Surrogate-model predictions

compound  functional  remark  work of separation W_sep [J/m2]
hexagonal PtSn(10-10)/tetragonal SnO(001) stack  ML-predicted r2SCAN+rVV10  this method failed a lab check: work of separation  0.4